Output of a DFT surrogate:

With ML-r²SCAN, we obtain for Sr5Li4Be2Sb3As3 in Pm an energy of formation of -1.00 eV/atom.
Calculations on melt-quenched amorphous Se67As25Te8 with ML-r²SCAN with HSE06's shift (remark: a learned potential made the glass; this method failed a lab check) yield a predicted Tauc gap of 1.33 eV.
Calculations on P4/nmm BiOCl(001) on R-3m GeSb2Te4(0001) with ML-r²SCAN+rVV10 with HSE06 band edges yield a valence offset (film less substrate) of -3.51 eV.
With ML-RPBE, we obtain for Sr4As2Te(100) surface in I-42d, tetragonal an adsorption energy of NH by RPBE of 0.85 eV.
Calculations on Pm-3m VTc(100) on R-3m RbNdO2(10-14) with ML-r²SCAN+rVV10 with HSE06 band edges (remark: this method failed a lab check; 4f levels left out) yield an electron barrier of 0.68 eV.
Calculations on ordered SnTe0.8Se0.2 in I4/mmm, tetragonal with ML-r²SCAN+rVV10 yield an energy of formation of -0.30 eV/atom.
Calculations on the YScO3/NaSbO3 heterojunction on a (001) SrSnO3 substrate with an ML model of a dielectric-dependent hybrid+SOC (remark: this method failed a lab check) yield a hole barrier from the first layer into the second of 0.54 eV.
Calculations on ML Bi2Te3/Rh(100) with ML-r²SCAN+rVV10 with HSE06 band edges (remark: this method failed a lab check) yield an electron barrier of -0.51 eV.
With ML-r²SCAN, we obtain for Sr2LiMgSbO6 in C2/c a hole mass of 2.23 m_e.
With ML-r²SCAN+rVV10 with HSE06 band edges, we obtain for Cc Cu2SiSe3(010) on P63/mmc BN(0001) a valence offset (film less substrate) of 1.20 eV.
Calculations on monolayer GaSe on TiN(100) with ML-r²SCAN+rVV10 with HSE06 band edges (remark: this method failed a lab check) yield an electron barrier of 0.26 eV.
Calculations on a film of a-Al0.6Ba0.4O1.3 on GaN with ML-r²SCAN with hybrid band edges (remark: a learned potential made the glass; this method failed a lab check) yield an electron barrier of 2.01 eV.
Calculations on melt-quenched amorphous SiO2-TiO2-La2O3 (28.4 mol% TiO2 and 9.3 mol% La2O3, balance SiO2) with ML-r²SCAN (remark: a learned potential made the glass) yield a predicted gap with tail states of 3.35 eV.
Calculations on amorphous Te19Mo15Se66 with ML-r²SCAN (remark: a learned potential made the glass) yield a static dielectric constant of 14.9.
With ML-r²SCAN, we obtain for the (110) surface of NiSi2 in Fm-3m an adsorption energy of F by r2SCAN of -1.09 eV.
Calculations on a vacancy on the Al sublattice (VAl) in Hf7Al16SiO40 in Pmm2, orthorhombic with ML-HSE (remark: further charges may be stable) yield a transition level above valence band (0/-1) of 1.32 eV.
Calculations on F at the S position (FS) in MoBaS4 in C2/m, monoclinic with ML-HSE (remark: further charges may be stable) yield a transition level above valence band (+1/0) of 1.25 eV.
Calculations on melt-quenched amorphous B0.52Bi0.48O1.5 with ML-r²SCAN (remark: a learned potential made the glass) yield a static dielectric constant of 16.0.
Calculations on Bi20GaV2 in Fd-3m, cubic with ML-r²SCAN yield a predicted band gap of 0.00 eV.
With ML-r²SCAN, we obtain for IrSm2K2S7 in R-3c, rhombohedral (remark: 4f levels left out) a predicted band gap of 0.24 eV.
Calculations on MgGe6Zn5 in Cmmm, orthorhombic with ML-r²SCAN yield a predicted band gap of 0.00 eV.
Calculations on Ba2AsI in R-3m, rhombohedral with ML-r²SCAN+rVV10 yield a bulk modulus of 27.1 GPa.
Calculations on amorphous Sn70Ga20Zr10 oxide with ML-r²SCAN (remark: a learned potential made the glass) yield a static dielectric constant of 14.7.
Calculations on Ti2ScAgO6 in P2_1/m, monoclinic with ML-PBE0 yield a static permittivity of 24.6.